At the ML-GW (G0W0@r²SCAN) level, CsRbTlSb (R3m) shows an estimated band gap of 1.5 eV.

According to ML-HSE06 hybrid DFT, Cs3La2YTe6 (C2/m) has an estimated band gap of 2.2 eV.

At the ML-HSE06 hybrid DFT level, K₆HfGeSe₃O₁₃ (I4₁/amd) shows an estimated band gap of 5.2 eV.

According to ML-G0W0 with spin-orbit coupling, ZnGeSb₂ (I4̄2d) has an estimated band gap of 0.4 eV.